Machine-learning estimates, not calculations

formula; symmetry; system; theory; remark; result
CaF2; Fm-3m; O_F-Re_Ca complex; surrogate HSE06; -; binding energy of the pair in charge state -2 0.13 eV
Hf0.5Zr0.5O2 in hafnia's polar orthorhombic form, with Hf and Zr in alternate (001) planes; -; first-neighbour pair formed by In on the Hf sublattice and a single Si atom replacing Zr; ML-estimated HSE06; shallow levels aren't counted; thermodynamic charge transition level (+1/0) from the valence band 0.68 eV
hexagonal La2O3; P-3m1; Cl on O's site next to Si on La's site; estimated HSE06; shallow levels aren't counted; 0/-2 charge-state transition energy above the VBM 4.95 eV
InGaAs2; P-4m2; +1 state of Mn interstitial, ordered zinc-blende; surrogate r2SCAN; -; migration energy 0.39 eV
ZrO2; P42/nmc; W interstitial, q = 0, tetragonal; ML-predicted r2SCAN; -; kinetic barrier to long-range diffusion 1.81 eV
rhombohedral LaAlO3; -; W on La's site next to interstitial H; ML-predicted HSE06; -; binding energy of the pair in charge state -1 1.57 eV
zircon, ZrSiO4; -; Te_O + V_O complex, q = +2; ML-HSE06; -; rate-limiting migration barrier 3.34 eV
bixbyite In2O3; Ia-3; F_i defect immediately neighbouring As substituting for O; surrogate HSE06; -; energy gain upon As_O(+3) + F_i(-1) → As_O–F_i(+2) 1.57 eV
α-quartz SiO2; -; substitutional Lu on the Si site as a nearest neighbour of one Al atom in place of a host Si atom; ML-predicted HSE06; shallow levels aren't counted; CBM-referenced depth of ε(0/-1) 6.02 eV
monoclinic HfO2; P21/c; Be_i defect adjacent to the Ta_Hf substitutional defect; estimated HSE06; shallow levels aren't counted; ε(-1/-2) referenced to the valence band edge 5.59 eV
tetragonal rutile SnO2; -; K-on-Sn substitution in the first coordination shell of C substituting for O; estimated HSE06; shallow levels aren't counted; +3/+2 transition level relative to the CBM (downward) 1.14 eV
zinc-blende InP; F-43m; first-neighbour pair formed by one Sn atom in place of a host In atom and one C atom in an interstitial position; ML-HSE06; -; fixed-charge binding energy for Sn_In(+1) + C_i(-1) → Sn_In–C_i(0) 0.61 eV
wurtzite AlN; -; substitutional Mn on the Al site and Ga at a site normally held by Al side by side; ML-predicted HSE06; -; binding energy of the neutral pair 0.01 eV
zinc-blende GaAs; F-43m; 1NN complex of Sn at a site normally held by Ga with F substituting for As; estimated HSE06; -; complex binding energy for total charge -1 1.49 eV
bixbyite Sc2O3; -; interstitial nitrogen beside an iron atom at an interstitial site; surrogate HSE06; -; energy gain upon Fe_i(+1) + N_i(0) → Fe_i–N_i(+1) 1.4 eV
InGaZnO4; P2/m; Hf on the Ga sublattice as a nearest neighbour of Ag occupying one In site, an ordered alloy; estimated HSE06; -; binding energy (positive if they attract) (Fermi level at the valence band's top) -0.15 eV
wurtzite GaN; -; Ca on Ga's site next to Y on Ga's site; estimated HSE06; -; reaction energy gain for Ca_Ga(0) + Y_Ga(0) → Ca_Ga–Y_Ga(0) -0.01 eV
SiC; P63mc; interstitially diffusing Mn in charge state 0, 4H; estimated HSE06; -; activation energy for migration 2.46 eV
bromellite (BeO); -; fluorine on the oxygen site paired with sodium at a beryllium site; ML-predicted HSE06; -; binding energy of the pair in charge state -2 0.52 eV
rutile GeO2; -; Ta_Ge-Ge_i complex; surrogate HSE06; -; energy lowering upon pairing, Ta_Ge(+1) + Ge_i(0) + e⁻ → Ta_Ge–Ge_i(0) 1.13 eV
silicon; -; interstitial Na atom next to H occupying one Si site; ML-predicted HSE06; -; charge-conserving binding energy for H_Si(-1) + Na_i(+1) + e⁻ → H_Si–Na_i(-1) 0.57 eV
diamond (C); -; I in place of one C atom paired with a Te_C substitution; ML-HSE06; -; pair binding energy for a Fermi level at the conduction band's bottom 2.5 eV
Ru; P63/mmc; aluminum hopping via vacancies, hcp, on Ru's site, paired with a vacancy of Ru; surrogate r2SCAN; -; long-range migration barrier 2.07 eV
MoS2; P63/mmc; vanadium migration by the interstitial mechanism, bulk 2H, charge +3; ML-estimated DFT (r2SCAN); -; migration barrier 1.28 eV